Predictions of a model fitted to DFT for materials that may not exist (not first-principles results).

Task: estimate the ML-r2SCAN, quasi-harmonic to first order result for CaLaGa3O7 (space group Cmm2).
Answer: mean linear thermal expansion at 300 K by r2SCAN 8.2 10⁻⁶/K

Task: estimate the ML-r2SCAN+rVV10 result for orthorhombic MgNa2S4V (space group Fddd) (temperature: 300 K).
Answer: isotopically pure lattice thermal conductivity 1.47 W/(m K)